LuCrCoTeRhO9 (space group P312) | ML-r²SCAN+U (remark: without LO-TO splitting) | highest Γ-point phonon frequency 714 1/cm
C5H9N2O8Yb (space group C2221) | ML-r²SCAN (remark: without LO-TO splitting) | highest Γ-point phonon frequency 3615 1/cm
calcium nitride chloride (space group R-3m) | ML-r²SCAN (remark: without LO-TO splitting) | highest Γ-point phonon frequency 449 1/cm
Ba2LaSe3 (space group C2/m) | ML-r²SCAN+rVV10 (remark: without LO-TO splitting) | highest Γ-point phonon frequency 159 1/cm
In3PaSn2Te6 (space group C2/m) | ML-r²SCAN+rVV10 (remark: without LO-TO splitting) | highest Γ-point phonon frequency 148 1/cm
Ra2BiVO6 (space group Cmc21) | ML-r²SCAN (remark: without LO-TO splitting) | highest Γ-point phonon frequency 861 1/cm
Sr12Mn6Ir9O40 (space group Cmce) | ML-r²SCAN (remark: without LO-TO splitting) | highest Γ-point phonon frequency 759 1/cm
CaAlGaTe2Se2 (space group I41/amd) | ML-r²SCAN+rVV10 (remark: without LO-TO splitting) | highest Γ-point phonon frequency 376 1/cm
Ba2CuZnO2Se2 (space group P3m1) | ML-r²SCAN (remark: without LO-TO splitting) | highest Γ-point phonon frequency 560 1/cm
RbHCl2 (space group Immm) | ML-r²SCANh (remark: without LO-TO splitting) | highest Γ-point phonon frequency 1310 1/cm
Sr3As2S8 (space group R-3c) | ML-r²SCAN+rVV10 (remark: without LO-TO splitting) | highest Γ-point phonon frequency 441 1/cm
Zn3Mo2O8(OH)2 (space group P-1) | ML-r²SCAN (remark: without LO-TO splitting) | highest Γ-point phonon frequency 3775 1/cm
MgV2Ir3Sb3 (space group P4/nmm) | ML-r²SCAN (remark: without LO-TO splitting) | highest Γ-point phonon frequency 285 1/cm
Sr2InHfO6 (space group P21/c) | ML-r²SCAN (remark: without LO-TO splitting) | highest Γ-point phonon frequency 698 1/cm
PbTe8Se7O32 (space group P1) | ML-r²SCAN (remark: without LO-TO splitting) | highest Γ-point phonon frequency 881 1/cm
Na2Sr2(SeO4)3 (space group I213) | ML-HSE06 (remark: without LO-TO splitting) | highest Γ-point phonon frequency 913 1/cm